triclinic V16Zn15YO48 (P1) was studied in ML-r²SCAN, where its bulk modulus equals 155 GPa.
Within ML-r²SCAN, hexagonal Co17Sm4B3 (P-6m2) is found to have a bulk modulus of 151 GPa.
Within ML-r²SCAN, monoclinic Ti5Li3O8 (C2) is found to have a bulk modulus of 161 GPa.
Within ML-r²SCAN, monoclinic ReGaCaBO6 (Cc) is found to have a bulk modulus of 174 GPa.
Within ML-r²SCAN, B8Ga7ScO24 (P-1) is found to have a bulk modulus of 202 GPa.
cubic ZnCo4Nb (F-43m) was studied in ML-r²SCAN, where its bulk modulus equals 190 GPa.
Within ML-r²SCAN, UPdSn (P63/mmc) is found to have a bulk modulus of 98 GPa.
rhombohedral CrGa3Mg2S8 (R3m) was studied in ML-r²SCAN, where its bulk modulus equals 82 GPa.
Within ML-r²SCAN, orthorhombic ZnPd3Mn2 (Pmmm) is found to have a bulk modulus of 144 GPa.
Within ML-GGA-PBEsol, hexagonal Sn21Zn10VHf35 (P6_3/mcm) is found to have a bulk modulus of 123 GPa.
tetragonal MgYCa2 (P4mm) was studied in ML-r²SCAN, where its bulk modulus equals 25.7 GPa.
rhombohedral SnSrCl6 (R-3) was studied in ML-r²SCAN, where its bulk modulus equals 10.6 GPa.